Machine-learning estimates, not calculations

When P21/m Ir4Si5(001) on R-3m PtCoO2(0001) is calculated with ML-r2SCAN+rVV10, the W_sep is 5.7 J/m^2.

When GeS(001) (Pnma)/Sc4C3(110) (I-43d) is calculated with ML-r2SCAN+rVV10, the W_sep is 2.5 J/m^2.

When PtSb(10-10) (P63/mmc)/Zr2Ni(101) (I4/mcm) is calculated with ML-r2SCAN+rVV10, the W_sep is 3.1 J/m^2.

We ran ML-r2SCAN+rVV10 on V8N(100) (P42/mnm)/In2O3(110) (Ia-3) (remark: this method failed a lab check: work of separation) and found that its W_sep is 4 J/m^2.

When TiSe(10-10) (P63/mmc)/Cr2AlC(0001) (P63/mmc) is calculated with ML-r2SCAN+rVV10, the W_sep is 3.1 J/m^2.

We ran ML-r2SCAN+rVV10 on NbSe2(0001) (P63/mmc)/MnIr(101) (P4/mmm) and found that its W_sep is 1.7 J/m^2.

We ran ML-r2SCAN+rVV10 on IrGe(001) (Pnma)/ThNi2(10-10) (P6/mmm) and found that its W_sep is 3.5 J/m^2.

We ran ML-r2SCAN+rVV10 on TiSi2(021) (Cmcm)/Nb3B4(001) (Immm) and found that its W_sep is 3.9 J/m^2.

We ran ML-r2SCAN+rVV10 on SrPd2(100) (Fd-3m)/SrSb2O6(10-12) (P-31m) (remark: this method failed a lab check: work of separation) and found that its W_sep is 2.6 J/m^2.

We ran ML-r2SCAN+rVV10 on W2B(101) (I4/mcm)/YSi2(001) (I41/amd) and found that its W_sep is 4.2 J/m^2.

We ran ML-r2SCAN+rVV10 on Li(110) bonded to NbN(001) (remark: this method has passed no lab check, and failed one on pairs that react) and found that its W_sep is 1.7 J/m^2.

When LuMg(100) (Pm-3m)/NbAs2(20-1) (C2/m) is calculated with ML-r2SCAN+rVV10, the W_sep is 3.2 J/m^2.